| Compound | Symmetry | Method | Remark | Result |
|---|---|---|---|---|
| C19O17Cl2PPd | P-1, No. 2 | ML-r2SCAN+rVV10 | - | estimated VBM–CBM gap 1.23 eV |
| Cs3K2AuBi2 | P2, No. 3 | ML-r2SCAN+rVV10 | without LO-TO splitting | highest optical phonon frequency at Γ 156 cm-1 |
| amorphous SiO2/HfO2 with an oxide layer of 75% Te and 25% Nd | - | ML-r2SCAN meta-GGA | a learned potential made the glass; this method failed a lab check; the HfO2 is largely crystalline | shift in threshold voltage -0.715 V |
| Nb3Rh/InAlP2(001) Schottky contact | - | ML-r2SCAN with HSE06 band edges | this method failed a lab check | electron injection barrier 1.00 eV |